ML-r2SCAN+rVV10 with HSE06 band edges predicts that monolayer GeSe on In(101) (remark: this method failed a lab check) has an n-type Schottky barrier height of 0.72 eV.
ML-r2SCAN+rVV10 with HSE06 band edges gives the h-BN monolayer/MoSi2 (110) interface (remark: this method failed a lab check) an n-type Schottky barrier height of 2.61 eV.
ML-r2SCAN+rVV10 with HSE06 band edges gives the WSSe monolayer (Se side down)/Ir (111) interface (remark: this method failed a lab check) an n-type Schottky barrier height of 1.15 eV.
ML-r2SCAN+rVV10 with HSE06 band edges gives the α-In2Se3 monolayer (tetrahedral In down)/Sb (0001) interface (remark: this method failed a lab check) an n-type Schottky barrier height of 0.42 eV.
ML-r2SCAN+rVV10 with HSE06 band edges gives the SnO monolayer/Au (111) interface (remark: this method failed a lab check) an n-type Schottky barrier height of 1.49 eV.
ML-r2SCAN+rVV10 with HSE06 band edges gives the Bi2Se3 monolayer/Hf (0001) interface (remark: this method failed a lab check) an n-type Schottky barrier height of -0.48 eV.
ML-r2SCAN+rVV10 with HSE06 band edges predicts that the PtS2 monolayer/AuAl2 (111) interface (remark: this method failed a lab check) has an n-type Schottky barrier height of 1.02 eV.
ML-r2SCAN+rVV10 with HSE06 band edges gives monolayer SnSe on Td-WTe2 (remark: this method failed a lab check) an n-type Schottky barrier height of 1.34 eV.
ML-r2SCAN+rVV10 with HSE06 band edges gives the MoSi2N4 monolayer/Sn (100) interface (remark: this method failed a lab check) an n-type Schottky barrier height of 0.44 eV.
ML-r2SCAN+rVV10 with HSE06 band edges predicts that the ZrNCl monolayer/Ta (111) interface (remark: this method failed a lab check) has an n-type Schottky barrier height of -0.14 eV.
ML-r2SCAN+rVV10 with HSE06 band edges gives monolayer WSSe (S side down) on HfN(100) (remark: this method failed a lab check) an n-type Schottky barrier height of 0.37 eV.
ML-r2SCAN+rVV10 with HSE06 band edges gives monolayer BiOCl on VTe2 (remark: this method failed a lab check) an n-type Schottky barrier height of 0.18 eV.
ML-r2SCAN+rVV10 with HSE06 band edges gives the Bi2Te3 monolayer/ZrTe2 interface (remark: this method failed a lab check) an n-type Schottky barrier height of -0.07 eV.
ML-r2SCAN+rVV10 with HSE06 band edges gives the ZrS3 monolayer/HfTe2 interface (remark: this method failed a lab check) an n-type Schottky barrier height of 0.27 eV.
ML-r2SCAN+rVV10 with HSE06 band edges gives the PdSe2 monolayer/TiN (100) interface (remark: this method failed a lab check) an n-type Schottky barrier height of 0.66 eV.
ML-r2SCAN+rVV10 with HSE06 band edges gives the WSSe monolayer (S side down)/Tl (10-10) interface (remark: this method failed a lab check) an n-type Schottky barrier height of 0.24 eV.
ML-r2SCAN+rVV10 with HSE06 band edges gives the WS2 monolayer/Nb (100) interface (remark: this method failed a lab check) an n-type Schottky barrier height of 0.69 eV.
ML-r2SCAN+rVV10 with HSE06 band edges gives the Bi2Se3 monolayer/1T-TaSe2 interface (remark: this method failed a lab check) an n-type Schottky barrier height of -0.38 eV.
ML-r2SCAN+rVV10 with HSE06 band edges gives the WS2 monolayer/HfN (100) interface (remark: this method failed a lab check) an n-type Schottky barrier height of 0.29 eV.
ML-r2SCAN+rVV10 with HSE06 band edges predicts that monolayer GaTe on Sc(0001) (remark: this method failed a lab check) has an n-type Schottky barrier height of 0.90 eV.
ML-r2SCAN+rVV10 with HSE06 band edges gives monolayer arsenene on PtTe (remark: this method failed a lab check) an n-type Schottky barrier height of 1.10 eV.
ML-r2SCAN+rVV10 with HSE06 band edges predicts that the h-BN monolayer/Pt (111) interface (remark: this method failed a lab check) has an n-type Schottky barrier height of 3.94 eV.
ML-r2SCAN+rVV10 with HSE06 band edges predicts that the BiOCl monolayer/Os (0001) interface (remark: this method failed a lab check) has an n-type Schottky barrier height of -0.11 eV.
ML-r2SCAN+rVV10 with HSE06 band edges predicts that the BiOBr monolayer/Zr (10-10) interface (remark: this method failed a lab check) has an n-type Schottky barrier height of -0.68 eV.
ML-r2SCAN+rVV10 with HSE06 band edges predicts that monolayer PtTe2 on CoSi2(110) (remark: this method failed a lab check) has an n-type Schottky barrier height of 0.89 eV.
ML-r2SCAN+rVV10 with HSE06 band edges predicts that the Bi2Se3 monolayer/RhTe2 interface (remark: this method failed a lab check) has an n-type Schottky barrier height of -0.38 eV.
ML-r2SCAN+rVV10 with HSE06 band edges gives monolayer BiOBr on Sn(100) (remark: this method failed a lab check) an n-type Schottky barrier height of -0.33 eV.
ML-r2SCAN+rVV10 with HSE06 band edges predicts that the SnO monolayer/Al (110) interface (remark: this method failed a lab check) has an n-type Schottky barrier height of 1.63 eV.
ML-r2SCAN+rVV10 with HSE06 band edges gives the PdSe2 monolayer/WSi2 (110) interface (remark: this method failed a lab check) an n-type Schottky barrier height of 0.87 eV.
ML-r2SCAN+rVV10 with HSE06 band edges predicts that the SnO monolayer/Pt3Sn (111) interface (remark: this method failed a lab check) has an n-type Schottky barrier height of 1.53 eV.
ML-r2SCAN+rVV10 with HSE06 band edges gives the SnO monolayer/HfSiS interface (remark: this method failed a lab check) an n-type Schottky barrier height of 2.50 eV.
ML-r2SCAN+rVV10 with HSE06 band edges gives monolayer ZrS2 on ZrSiTe (remark: this method failed a lab check) an n-type Schottky barrier height of 0.29 eV.